Estimates for ideal, clean interfaces

- film of CdSnP2(110) on ZnGeAs2(101): ML-estimated r2SCAN+rVV10 work of separation 0.96 J/m2
- CuPd(110)/BeO(10−10) interface: ML-estimated r2SCAN+rVV10 (remark: this method failed a lab check: a work of adhesion's change between two substrates) work of separation 0.91 J/m2
- La(001)/C49-structured TiSi2(001) interface: ML-estimated r2SCAN+rVV10 (remark: this method has passed no lab check, and failed one on pairs that react) work of separation 2.39 J/m2
- film of RbAu(110) on BaZnO2(10-12): ML-estimated r2SCAN+rVV10 work of separation 0.77 J/m2
- Fm-3m Ir(111) on R-3m Sr2NI(10-14): ML-estimated r2SCAN+rVV10 (remark: this method failed a lab check: work of separation) work of separation 1.8 J/m2
- film of Co2Si(101) on Pb(111): ML-estimated r2SCAN+rVV10 work of separation 2.41 J/m2
- Pnma SrCaSi(001) on Fm-3m SrO(100): ML-estimated r2SCAN+rVV10 work of separation 0.6 J/m2
- I4/mmm La2BiO2(103) on F-43m InSb(110): ML-estimated r2SCAN+rVV10 (remark: this method failed a lab check: work of separation) work of separation 0.63 J/m2
- film of RhTe(10-10) on Bi(01-12): ML-estimated r2SCAN+rVV10 work of separation 0.41 J/m2
- film of SrTl(100) on BaAgSb(10-10): ML-estimated r2SCAN+rVV10 (remark: this method failed a lab check: work of separation) work of separation 0.94 J/m2
- film of LiZn(111) on tetragonal YSi2(103): ML-estimated r2SCAN+rVV10 work of separation 1.39 J/m2
- film of TaN(11-20) (P-62m) on Mg2PN3(100): ML-estimated r2SCAN+rVV10 (remark: this method failed a lab check: work of separation) work of separation 0.94 J/m2